A fitted model's guesses for known or invented materials.

Crystal & Space group & Case & Method & Remark & Result \\
\hline
amorphous Ge23Sb36Te41 & - & - & ML-r2SCAN with HSE06's shift & a learned potential made the glass; this method failed a lab check & estimated Tauc gap 0.37 eV \\
In4 Se3 & Pnnm & - & ML-r2SCAN meta-GGA & - & electron-phonon resistivity at 300 K 77 μΩ·cm \\
Rh(001)/K-ended KMgF₃(001) interface & - & - & ML-r2SCAN+rVV10 & this method failed a lab check & ideal work of separation (W_sep) 0.38 J/m² \\
Al2CTe & I-42d & (100) surface & ML-r2SCAN meta-GGA & - & surface energy γ 1.20 J/m² \\
Ag(111)–Sb₂Te₃ monolayer interface & - & - & ML-r2SCAN+rVV10 with HSE06 band edges & this method failed a lab check & n-SBH -0.32 eV \\
Bi1 Mn2 O6 P1 & Pnma & - & ML-r2SCAN+U & - & m_e* 1.10 m0 \\
Cr1 Fe1 Ge1 V1 & F4̄3m & - & ML-r2SCAN meta-GGA & - & electron-phonon resistivity at 300 K 46.1 μΩ·cm \\
ScSe contact to AlGaN₂(101̄0) & - & - & ML-r2SCAN with HSE06 band edges & this method failed a lab check & n-SBH 1.58 eV \\
Ag1 Cu2 La3 Li3 & P6̄2m & - & ML-r2SCAN meta-GGA & - & shear elastic modulus 12.8 GPa \\
(0 1 0) B2 Co5 Nd2 surface & Cmcm & - & ML-r2SCAN meta-GGA & - & energy of oxygen adsorption with the regularized-restored SCAN (r²SCAN) functional -2.39 eV \\
bilayer V3SBr7 & - & - & ML-r2SCAN+rVV10 & this method failed a lab check & interfacial work of separation 0.224 J/m² \\
Li2CuBr4 & C2/m & - & ML-r2SCAN meta-GGA & - & m_e* 8.3 m0 \\